Predictions of a model fitted to DFT for possibly hypothetical materials (not first-principles results)

- ZrOS(110)/ScF$_{3}$(110) interface, coincidence cell 2: ML-r2SCAN+rVV10 with HSE06 band edges barrier height for holes going from ZrOS to ScF$_{3}$ 4.48 eV
- MgF$_{2}$(101)/CdZnTe$_{2}$(112) [zincblende (110)] interface: ML-r2SCAN+rVV10 with HSE06 band edges barrier height for holes going from MgF$_{2}$ to CdZnTe$_{2}$ -5.38 eV
- RbO(011)/YNiSb(110) interface, coincidence cell 2: ML-r2SCAN+rVV10 with HSE06 band edges barrier height for holes going from RbO to YNiSb -1.33 eV
- I4/mmm Sr4As2O(001) on I-42d CuInSe2(101): ML-r2SCAN+rVV10 with HSE06 band edges barrier height for holes going from Sr$_{4}$As$_{2}$O to CuInSe$_{2}$ 0.31 eV
- SrH$_{2}$(011)/tetragonal ZrO$_{2}$(001) interface, coincidence cell 2: ML-r2SCAN+rVV10 with HSE06 band edges barrier height for holes going from SrH$_{2}$ to ZrO$_{2}$ 2.01 eV
- Ibam SiS2(010) on F-43m InP(100): ML-r2SCAN+rVV10 with HSE06 band edges barrier height for holes going from SiS$_{2}$ to InP -2.27 eV
- F-43m ZnSe(110) on P4/nmm BiOBr(001): ML-r2SCAN+rVV10 with HSE06 band edges barrier height for holes going from ZnSe to BiOBr 1.79 eV
- cubic ZrO$_{2}$(110)/AlGaN$_{2}$(010) [wurtzite (10-10)] interface, coincidence cell 2: ML-r2SCAN+rVV10 with HSE06 band edges barrier height for holes going from ZrO$_{2}$ to AlGaN$_{2}$ -1.21 eV
- Pnma NaMgF3(001) on P63/mmc InSe(0001): ML-r2SCAN+rVV10 with HSE06 band edges barrier height for holes going from NaMgF$_{3}$ to InSe -4.43 eV
- Sb$_{2}$TeSe$_{2}$(0001)/Ta$_{3}$N$_{5}$(001) interface: ML-r2SCAN+rVV10 with HSE06 band edges barrier height for holes going from Sb$_{2}$TeSe$_{2}$ to Ta$_{3}$N$_{5}$ -0.08 eV
- R3m BaTiO3(11-20) on Pnma MoO3(100): ML-r2SCAN+rVV10 with HSE06 band edges barrier height for holes going from BaTiO$_{3}$ to MoO$_{3}$ 2.20 eV
- P63/mmc K3P(10-10) on Cm ScAl3N4(010) [wurtzite (11-20)]: ML-r2SCAN+rVV10 with HSE06 band edges barrier height for holes going from K$_{3}$P to ScAl$_{3}$N$_{4}$ 2.48 eV
- I4/mcm TlSe(110) on Fd-3m Si(111), fit 3: ML-r2SCAN+rVV10 with HSE06 band edges barrier height for holes going from TlSe to Si 0.18 eV
- RbCl(100)/CuInSe$_{2}$(110) interface, coincidence cell 2: ML-r2SCAN+rVV10 with HSE06 band edges barrier height for holes going from RbCl to CuInSe$_{2}$ -2.89 eV
- Cs$_{2}$Se$_{3}$(010)/OsP$_{2}$(010) interface: ML-r2SCAN+rVV10 with HSE06 band edges barrier height for holes going from Cs$_{2}$Se$_{3}$ to OsP$_{2}$ 0.24 eV
- RbHoO$_{2}$(10$\bar{1}$4)/Bi$_{2}$Al$_{4}$O$_{9}$(010) interface: ML-r2SCAN+rVV10 with HSE06 band edges (remark: 4f levels left out) barrier height for holes going from RbHoO$_{2}$ to Bi$_{2}$Al$_{4}$O$_{9}$ 0.81 eV